Q: What does ML-r2SCAN give for the O_In–In_O double antisite in Lu2NbV2InO12 (P-4m2) (charge: 0)?
A: The formation energy of a pair of neighbouring anti-site defects is 7.37 eV.

Q: What does ML-r2SCAN+rVV10 give for MgSiN2(100) (β-NaFeO2 type) covered by Y(0001) (remark: this method failed a lab check)?
A: The interfacial work of separation is 2.74 J/m^2.

Q: What does ML-r2SCAN+rVV10 give for La2Mg3N4(10-1) surface (P2_1/m)?
A: The E_vac − E_VBM is 3.04 eV.

Task: estimate the ML-r2SCAN result for Ti4O3N (Pm-3m).
Answer: estimated bandgap 0.00 eV